Neural-network predictions for possibly hypothetical materials (not calculations)

- amorphous Ge22Si8Sb12S58: an ML model of a learned potential mass density (ρ) 3.08 g/cc
- a-Si0.83Al0.11La0.06O1.17N0.5: an ML model of a learned potential mass density (ρ) 2.86 g/cc
- a-Si0.68Sc0.32O1.2N0.42: an ML model of a learned potential mass density (ρ) 2.90 g/cc
- a-Se67Ge29Si4: an ML model of a learned potential mass density (ρ) 3.82 g/cc